Estimates, from a fitted model

Columns: ML-estimated band gap [eV]; ML-estimated Debye temperature [K]; ML-estimated bulk modulus [GPa]
Na₂SrGe₀.₉₅Sn₀.₀₅S₄ (R3c) 3.67 269 32.5
TmAgS2 2.50 223 65
Cu₂.₀₉Zn₁.₀₆Ge₀.₉₅Se₃.₈Te₀.₂ (I4̄) 1.33 265 66
NaCd₃.₉₅Zn₀.₀₅P₃ 1.06 234 51
Cu₀.₄Ag₀.₁SiPb₁.₇₅S₄ 1.72 205 39.6
C6.75Ag0.25BrNF4 2.10 192 11.3
Nb₁₁Cu₂O₃₀ 2.13 531 187
Hf₄Na₂TeSe₃S₉ 1.67 220 36.3
NbLiSe₂O₇ 3.80 359 38.6
Tl3.4Cu0.6PbSe3 0.76 121 25.2
Ta₁.₉₄V₀.₀₆Se₂S₇ 1.16 191 22.3
SbSeCl 1.96 165 25.5
K₀.₃Rb₀.₇SnBr₃ 2.58 130 13.6
W₀.₄Te₀.₆O₂ 3.11 262 45.4
BiAsYO4Cl 2.51 327 77
AgAlGe₃Se₈ 2.16 198 32.3
MnRb₃H₅ 3.74 215 13.6
Cd₀.₂In₁.₆₅Al₀.₇₅Ag₀.₄Te₄ 1.07 171 28.9
Cs2Ti0.1Pd0.9Br6 1.47 115 12.3
Rb₀.₀₂Ni₀.₉₈O 3.81 588 185
FeLi₂Se₂O₈ 2.49 403 58
Ba3CdSe4 (F-43m) 2.68 192 42.2
BiAgK₂Cl₆ 2.70 169 25.4
Zr₀.₁₆Ti₀.₈₄S₃ 1.11 327 46.4